Predictions of a model fitted to DFT for real and hypothetical materials (not first-principles results).

* Y$_{2}$MoTe$_{3}$O$_{12}$ (No. 62), neutral Te vacancy, Te-rich growth conditions: ML-r²SCAN+rVV10 energy of formation 5.9 eV
* SrNdAlGaPO8 (Pc), O vacancy, in the growth that favours it most: ML-r²SCAN+rVV10 with HSE06 band edges (remark: further charges may be stable) defect formation energy E^f for a mid-gap Fermi level 1.4 eV
* LiBr (100) [Fm-3m] deposited on SrCl$_{2}$ (111) [Fm-3m]: ML-r²SCAN+rVV10 (remark: this method failed a lab check) interface separation energy 0.3 J/m^2
* SrCa7Y16Sn8 (P-62m): ML-DFT (r2SCAN) ħω_p 1.4 eV
* P$_{3}$Pb$_{3}$CO$_{12}$ (No. 2): ML-DFT (r2SCAN) (remark: without LO-TO splitting) highest-frequency Γ mode without LO–TO splitting 1347 cm⁻¹
* Lu$_{3}$Al$_{4}$Zn$_{12}$Co$_{2}$ (No. 12): ML-DFT (r2SCAN) ħω_p 3.0 eV
* magnesium (No. 194), (10-13) surface: ML-r²SCAN+rVV10 E$_{vac}$ − E$_{F}$ 3.8 eV
* ordered Ga$_{0.875}$Al$_{0.125}$Sb (No. 216), substitutional Se impurity at the Sb site, in the growth environment that most promotes this defect: ML-r²SCAN+rVV10 with HSE06 band edges (remark: further charges may be stable) defect formation energy E^f for a mid-gap Fermi level 1.0 eV
* iridium disulfide (No. 136), (100) surface: ML-DFT (r2SCAN) specific surface energy 0.9 J/m^2
* Cs$_{4}$AsF (No. 15): ML-r²SCAN+rVV10 effective hole mass 3.1 mₑ
* CsTa8Si2Te8 (C2/m, no. 12): ML-r²SCAN+rVV10 predicted energy gap 0.0 eV
* P4/nmm BaHI(001) on P63/mmc Li3P(0001), fit 3: ML-r²SCAN+rVV10 (remark: this method failed a lab check) interface separation energy 0.3 J/m^2